Estimates, from a fitted model

# ML-estimated band gap [eV]
Ga0.3Au0.7I3 1.45
Eu₂ZnTiO₆ 2.91
Mg₀.₇Ba₀.₃O 5.59
CaPr₄Ti₄O₁₅ 3.64
CsLiCdS₂ (I4/mmm) 3.16
K3Nd(AsO4)2 5.19
Zn₂OF 3.86
Na₂Zn₄Cd₃Si₂S₁₂ 3.26
K2Hg3Ge2S7.84Se0.16 2.65
Ag₁.₈Na₀.₂GeS₂Se 1.82
Cu₀.₀₂Zn₀.₉₈Cr₂Se₄ 1.29
Ba0.8Cd0.2Se3 1.72
KEuGe₀.₈₅Sn₀.₁₅S₄ 1.68
Rb₂Cr₀.₉₅Sc₀.₀₅H₂Cl₅O 2.96
InAgSn₃Se₈ 1.16
In₀.₉₃Cd₀.₁As₀.₉Te₀.₀₇ 0.50